Estimated by a model fitted to DFT

| formula | functional | remark | work of separation [J/m²] |
|---|---|---|---|
| SrHg(100) on a CuAlSe₂(110) substrate | ML-predicted r2SCAN+rVV10 | this method failed a lab check: work of separation | 1.45 |
| NaScO₂(101̄4) on an InSb(110) substrate | ML-predicted r2SCAN+rVV10 | - | 0.42 |